Machine-learning estimates, not calculations

HoRh(110) (Pm-3m) on Co(10-10) (P63/mmc) / estimated r2SCAN+rVV10 / work of interfacial separation: 3.36 J/m2